ML estimates.

With ML-r2SCAN, we obtain for RbNaReH₉ [Pnma, No. 62] an optical permittivity ε_opt of 2.78. With ML-HSE06, we obtain for kieserite-type MnSeO₄·H₂O an optical permittivity ε_opt of 2.73. With ML-HSE06, we obtain for Cs2Si(HfO3)2·4H2O [P21/c] an optical permittivity ε_opt of 2.71. Calculations on Ni2FeO2(LaO3) [Pbam] with ML-HSE06 yield an optical permittivity ε_opt of 5.20. Calculations on Fe₁₄MnWO₁₆ [Pmmm, No. 47] with ML-HSE06 yield an optical permittivity ε_opt of 5.62. Calculations on YAgZnF₆ [Cm, No. 8] with ML-HSE06 yield an optical permittivity ε_opt of 2.25. Calculations on K₂Zr₃Ti₄O₁₅ [Immm, No. 71] with ML-r2SCAN yield an optical permittivity ε_opt of 4.34. Calculations on Ra₃V₄O₁₃ [C2/c, No. 15] with ML-r2SCANh yield an optical permittivity ε_opt of 3.15. Calculations on Y₂AlFeTe₆ [P2₁/c, No. 14] with ML-r2SCAN yield a r2SCAN high-frequency relative permittivity of 13.6. With ML-r2SCAN, we obtain for RaHfTe₃ [C2/m, No. 12] a r2SCAN high-frequency relative permittivity of 10.0. Calculations on Li₃BiS₃ [P-31m, No. 162] with ML-HSE06 yield an optical permittivity ε_opt of 6.11. Calculations on Tl₂BaMo₂O₈ [R-3m, No. 166] with ML-HSE06 yield an optical permittivity ε_opt of 3.70.